Learned estimates of DFT results for materials that may not exist (not first-principles results):

## RbNa2GaO3 (Pmmn), O vacancy
ML-HSE06 results
remark: further charges may be stable
(+/0) charge transition level above the VBM: 2.45 eV

## a-As23Ge3Te74
ML-r²SCAN with HSE06's shift results
remark: a learned potential made the glass; this method failed a lab check
estimated E_g (Tauc): 0.62 eV